ML-DFT (r2SCAN) gives orthorhombic Cr₃MnPd₈S₈ [Pmmm] a lowest plasmon of 19.1 eV.